The numbers that follow are not calculations or measurements: all are machine-learned estimates of what the specified method would give. Some random noise has been added.

The ML-estimated HSE06 functional places the interstitial detachment energy (cost of moving the added interstitial far from the cluster, all species neutral) for a single N interstitial trapped by a vacant site bordered by three Te in substitutional positions in germanium at about 1.4 eV.
We consider In substituting for Ge in the first coordination shell of the Hf interstitial in germanium, for which the ML-estimated HSE06 binding energy (energy released when two neutral defects form a neutral pair) is 1.5 eV.
Within ML-estimated HSE06, the pairwise binding energy for an interstitial O atom with a single Fe interstitial as its nearest neighbour in SiGe (remark: all defects neutral) comes to 0.6 eV.
With ML-estimated HSE06, the sequential binding energy (energy with which the preformed neutral cluster holds one further neutral interstitial) for the defect in germanium made by adding Ru at an interstitial site to a dopant-vacancy complex of composition S2V is 2.7 eV.
Applied to an extra Zn atom between lattice sites added to a vacancy decorated with four P on adjacent substitutional sites in germanium, ML-estimated HSE06 gives the neutral-interstitial binding energy as 3.85 eV.
According to ML-estimated HSE06, the pair binding energy for W on the Ge sublattice and one In atom in place of a host Ge atom in adjacent positions in the SiGe, ordered as zinc blende (the real alloy is random) lattice (remark: all defects neutral) equals 0.2 eV.
With the ML-estimated HSE06 functional, the neutral-pair binding energy (positive when the pair is more stable than its separate neutral parts) for a pair of adjacent defects in Ge comprising substitutional Ag on the Ge site and the Sn_Ge substitutional defect works out to 0.1 eV.
This section concerns a vacancy decorated with one B on adjacent substitutional sites in Ge with one C atom in an interstitial position attached, whose attachment energy (one extra neutral interstitial joining a neutral cluster, positive if bound) in ML-estimated HSE06 is 4.4 eV.
The short answer is that the ML-estimated HSE06 defect binding energy (pair and separate parts all uncharged, positive means bound) for the nearest-neighbour configuration of C occupying one Si site and an interstitial W atom in SiGe, ordered as zinc blende (the real alloy is random) is about 0.07 eV.
The table lists the ML-estimated HSE06 pair binding energy (neutral charge states, negative if unbound) for germanium with one Se atom in place of a host Ge atom sitting right next to Cr substituting for Ge as 2.18 eV.
ML-estimated HSE06 predicts the trapping energy (energy released when the neutral cluster binds one more neutral interstitial) for N at an interstitial site bound to a dopant-vacancy complex of composition Zn3V in Si to be about 3.2 eV.
For germanium with an extra vanadium atom between lattice sites sitting right next to S at an interstitial site (remark: all defects neutral), we find the ML-estimated HSE06 pair binding energy to be about 1.04 eV.
In this work, the neutral-state binding energy for Sn occupying one Ge site and F at a site normally held by Si in adjacent positions in the SiGe (F-43m) lattice at the ML-estimated HSE06 level is 0.65 eV.
Estimated pairing energy (isolated neutral defects minus neutral pair, positive if bound) for one Ta atom in an interstitial position and Ca at a site normally held by Si on neighbouring sites in SiGe (F-43m) (ML-estimated HSE06): 2.2 eV.
The interstitial trapping energy (energy before capture minus energy after, neutral charge states throughout) that ML-estimated HSE06 assigns to one Ta atom in an interstitial position attached to the vacancy-dopant cluster Be4V in silicon is about 2.77 eV.
Next is interstitial Nb in the first coordination shell of a single Re atom replacing Ge in SiGe, where ML-estimated HSE06 puts the complex binding energy (sum of the two neutral formation energies minus that of the neutral pair) at 2.0 eV.
Checked the ML-estimated HSE06 pair binding energy (neutral charge states, negative if unbound) for silicon with a substitutional Nb atom sitting right next to one Hf atom in an interstitial position and got 1.3 eV.
For the binding energy for a substitutional Ca atom next to interstitial Na in silicon (remark: all defects neutral), the ML-estimated HSE06 value is 2.53 eV.
